Source of all values: a machine-learned model estimating the named method's output, not calculations or measurements. Some random noise has been added.

Applied to the vacancy-centred Sn2N2V cluster in silicon (remark: all defects neutral), ML-HSE06 gives the overall binding energy as 6.4 eV.
With exchange and correlation described by ML-HSE06, the trapping energy (energy released when the neutral cluster binds one more neutral interstitial) for the defect in Si (Fd-3m) made by adding Al at an interstitial site to a single Sb4V defect is about 3.03 eV.
The ML-HSE06 data give the total binding energy (fully separated minus clustered, neutral charge states throughout) for a vacancy decorated with two In and one Al on adjacent substitutional sites in Si as 4.56 eV.
For the CN3V cluster in Ge (remark: all defects neutral), ML-HSE06 gives the cumulative binding energy as 5.9 eV.
For Co occupying one Si site and an extra Co atom between lattice sites side by side in SiGe, ordered as zinc blende (the real alloy is random), we find the ML-HSE06 pair binding energy (energy of the isolated neutral defects minus that of the neutral pair) to be 1.7 eV.
According to ML-HSE06, the pair dissociation energy (energy needed to split the neutral pair into isolated neutral defects) for SiGe, ordered as zinc blende (the real alloy is random) with W occupying one Ge site sitting right next to substitutional Fe on the Ge site equals 0.49 eV.
System: the first-neighbour pair formed by one Au atom in an interstitial position and substitutional Zn on the Si site in SiGe (F-43m); functional: ML-HSE06; complex binding energy (sum of the two neutral formation energies minus that of the neutral pair): 1.5 eV.
Evaluating the interstitial binding energy (relative to the existing neutral cluster and a distant neutral interstitial, positive if bound) for a vacancy decorated with two N on adjacent substitutional sites in Si with a single H interstitial attached with ML-HSE06 gives 2.00 eV.
When SiGe, ordered as zinc blende (the real alloy is random) with interstitial Zn sitting right next to substitutional Sb on the Si site (remark: all defects neutral) is treated with ML-HSE06, the pairwise binding energy is 0.4 eV.
When Cd occupying one Ge site and one H atom in place of a host Ge atom side by side in SiGe, ordered as zinc blende (the real alloy is random) is treated with ML-HSE06, the complex binding energy (sum of the two neutral formation energies minus that of the neutral pair) is 1.3 eV.
